Surrogate-model predictions

Si (silicon), Li-Na pair (Li_i–Na_i) / ML-HSE06 / binding energy (positive if they attract) (Li_i(+1) + Na_i(+1) → Li_i–Na_i(+2)) -0.33 eV
α-quartz GeO2 (space group P3121), Be on Ge's site next to Ca on Ge's site / ML-estimated HSE06 / binding energy (positive if they attract) (Be_Ge(0) + Ca_Ge(+2) → Be_Ge–Ca_Ge(+2)) 2.54 eV
monoclinic ZrO2 (space group P21/c), Hf on Zr's site next to interstitial Na / estimated HSE06 / binding energy (positive if they attract) (Hf_Zr(0) + Na_i(-1) → Hf_Zr–Na_i(-1)) 0.08 eV
alpha-quartz SiO2 (space group P3221), C on O's site next to interstitial Be / ML-predicted HSE06 / binding energy (positive if they attract) (C_O(-2) + Be_i(0) → C_O–Be_i(-2)) 1.14 eV
beta-gallium oxide, Ge-Ga pair (Ge_Ga–Ga_i) / ML-predicted HSE06 / binding energy (positive if they attract) (between neutral defects) 0.22 eV
hexagonal lanthanum oxide (space group P-3m1), Be-Cd pair (BeLa–CdLa) / estimated HSE06 / binding energy (positive if they attract) (Be_La(+1) + Cd_La(0) → Be_La–Cd_La(+1)) 0.79 eV
monoclinic hafnium oxide, Li-N pair (LiHf–NO) / surrogate HSE06 / binding energy (positive if they attract) (Li_Hf(-3) + N_O(+2) → Li_Hf–N_O(-1)) 2.55 eV
MgO (magnesium oxide), Cl-S pair (ClO–SO) / ML-estimated HSE06 / binding energy (positive if they attract) (Cl_O(+1) + S_O(0) → Cl_O–S_O(+1)) 0.12 eV